# Machine-learning estimates for possibly hypothetical materials (not calculations)

When Ti6Os7Al16 (space group Fm-3m) is calculated with ML-r2SCAN, the predicted bandgap is 0.00 eV.